crystal; space group; case; method; remark; result
Ca7PuPdO10; Pbam; -; ML-r²SCAN; -; bulk modulus 114 GPa
Ba8Np4ScCr3S24; Cm; -; ML-DD-r2SCANH with spin-orbit coupling; -; estimated band gap 1.52 eV
ScNiGe(011) surface; Pnma; -; an ML model of the study of adsorption in HSE06 (starting from r2SCAN's structures); -; adsorption energy of S by HSE06 -2.53 eV
ScZn2Pd2; Pmmn; -; ML-r2SCAN+rVV10; -; bulk modulus 126 GPa
Cu(111)/YF3(001) (β-YF3 type); -; -; ML-r2SCAN+rVV10; this method failed a lab check; work of separation 0.59 J/m²
Sc2Sn; Pnma; -; ML-r²SCAN; -; shear modulus 40.3 GPa
BaSi on top of AlGaAs2(110); -; -; ML-r²SCAN; -; interface energy -0.45 J/m²
GaN/Y0.6Mg0.4O0.95N0.24 interface; -; -; ML-r2SCAN with hybrid band edges; "a learned potential made the glass; this method failed a lab check"; electron barrier 0.87 eV
1L PtTe2/Pd(111) interface; -; -; ML-r2SCAN+rVV10 with HSE06 band edges; this method failed a lab check; electron barrier 1.03 eV
1L SnS2/Al(111) interface; -; -; ML-r2SCAN+rVV10 with HSE06 band edges; this method failed a lab check; electron barrier 0.88 eV
SbAl2; Imma; -; ML-r²SCAN; -; bulk modulus 54 GPa
Nb2AsSe2; P6_3/mmc; -; ML-r²SCAN; -; bulk modulus 44.8 GPa
Cd4TeSe3; Pmm2; nitrogen on the tellurium site (N_Te); ML-r2SCAN+rVV10 with HSE06 band edges; further charges may be stable; transition level above valence band (0/-1) 0.04 eV
La2Sb on Si(001), with segregated H; -; -; ML-r2SCAN with HSE06 band edges; this method failed a lab check; electron barrier 0.12 eV
Y2Cr2O7; P-42m; -; ML-r²SCAN; -; shear modulus 92 GPa
C5H12ClP3O2; P-1; -; ML-r2SCAN+rVV10; -; hole mass 10.3 m_e